Estimated by a model fitted to DFT

| Formula | Space group | Case | Method | Remark | Result |
|---|---|---|---|---|---|
| bulk 2H-MoS2 | - | Co_i defect and a single N interstitial side by side | ML-predicted HSE06 | shallow levels aren't counted | depth of the +1/0 level below the CBM 1.15 eV |
| α-SnO | P4/nmm | Li_Sn-Y_Sn complex | ML-estimated HSE06 | - | equilibrium binding energy at the conduction band's bottom 0.33 eV |
| diamond cubic Si | Fd-3m | F atom at an interstitial site beside a Pd_Si substitution | ML-predicted HSE06 | - | binding energy associated with Pd_Si(-1) + F_i(+1) → Pd_Si–F_i(0) 1.05 eV |
| zinc-blende SiGe | F-43m | Ga atom occupying a Si site beside C replacing a Si atom, an ordered alloy | ML-HSE06 | - | energy released by the reaction C_Si(0) + Ga_Si(-1) → C_Si–Ga_Si(-1) 0.09 eV |
| cubic AlAs | - | Na_Al-Fe_i pair | ML-predicted HSE06 | - | association energy for Na_Al(-2) + Fe_i(0) → Na_Al–Fe_i(-2) 0.3 eV |
| diamond-cubic Ge | Fd-3m | extra, interstitial sodium atom beside molybdenum replacing a germanium atom | estimated HSE06 | - | binding energy (positive if they attract) (Mo_Ge(+1) + Na_i(+1) → Mo_Ge–Na_i(+2)) -0.08 eV |
| HfSiO4 | I41/amd | Zn_Si substitution next to substitutional Zr on the Si sublattice | ML-estimated HSE06 | - | binding energy (positive if they attract) (Zn_Si(0) + Zr_Si(0) → Zn_Si–Zr_Si(0)) 0.36 eV |
| alpha-Al2O3 | R-3c | S at a site normally held by O directly beside interstitial Na | ML-estimated HSE06 | - | complex binding energy for total charge +2 -0.13 eV |
| CaF2 | Fm-3m | Si migration by the interstitial mechanism, fluorite-type, charge +2 | ML-predicted HSE06 | - | migration barrier 1.43 eV |
| MgO | Fm-3m | Ge on Mg's site next to interstitial vanadium (V, which isn't a vacancy) | surrogate DFT-HSE06 | - | E_bind for E_F = E_v + E_g/2 (energy released on pairing) -1.01 eV |
| monoclinic HfO2 | - | substitutional calcium on the hafnium sublattice next to substitutional selenium on the oxygen sublattice | ML-HSE06 | - | binding energy of the complex formed via Ca_Hf(0) + Se_O(+4) → Ca_Hf–Se_O(+4) 2.92 eV |
| YOF | R-3m | interstitial As, q = +1, rhombohedral | surrogate r2SCAN | - | diffusion barrier 1.44 eV |